Estimates, from a fitted model

Each compound, then its ML-estimated volume per atom [Å³ per atom]
Ce0.92U0.08: 31.9
O2Pu2Se: 18.79
C2/c CaSr3U2O9: 15.30
Na2UCl6: 27.9
U2Fe2Si: 16.26
UAs5: 21.1
U3Sb4C15Cl3O21: 19.15
U8Pr7Ge10: 24.9
UTl2O4F4: 15.29
InU3O10: 15.16
USbP: 22.8
Li3NpCl4O2: 18.42
Rb2UCl4O4: 25.1
RaCr2In2F14: 14.18
PuAl3Ni2: 16.10
Na2U5MoO19: 15.42